Machine-learning estimates, not calculations

Crystal; Functional; Remark; Work of separation [J/m^2]
I4/mcm CoSn2(101) on R-3m AgScO2(01-12); ML-r2SCAN+rVV10; this method failed a lab check: work of separation; 0.77
NiAl (110)/Ta₂C (0001) interface; ML-r2SCAN+rVV10; this method has passed no lab check, and failed one on pairs that react; 4.5
Cr₃Si (100) deposited on GdSb (100); ML-r2SCAN+rVV10; -; 2.89
Ta (110)/TiSi (110) interface; ML-r2SCAN+rVV10; this method has passed no lab check, and failed one on pairs that react; 3.61
TaO₂ (110) deposited on BaSiO₃ (001); ML-r2SCAN+rVV10; this method failed a lab check: work of separation; 0.95
CdSiAs₂ (101) deposited on LiAlSi (110); ML-r2SCAN+rVV10; -; 0.88
AuSn (0001) deposited on GeS (100); ML-r2SCAN+rVV10; this method failed a lab check: work of separation; 0.87
Mo₃Si (110) deposited on MgTe₂ (100); ML-r2SCAN+rVV10; this method failed a lab check: work of separation; 2.7
Sc₅Ge₃ (0001) deposited on ZrRu (111); ML-r2SCAN+rVV10; -; 4.27
Pd₇Se₄ (100) deposited on Fe (100); ML-r2SCAN+rVV10; -; 2.73
Pt₂Si (101) deposited on Ge₂As₂Te₅ (0001); ML-r2SCAN+rVV10; this method failed a lab check: work of separation; 1.31
Pm-3m Ni3Ge(110) on Imma SiB3(010); ML-r2SCAN+rVV10; this method failed a lab check: work of separation; 4.15
Hf₂N₂S (0001) deposited on LuVO₄ (100); ML-r2SCAN+rVV10; -; 1.02
YSe (100) deposited on Sc₅Si₃ (0001); ML-r2SCAN+rVV10; -; 1.51
GdAlO₃ (110) deposited on BaCO₃ (100); ML-r2SCAN+rVV10; -; 1.39
I4/mcm Ni2B(211) on Pm-3n Nb3Pt(100); ML-r2SCAN+rVV10; -; 4.55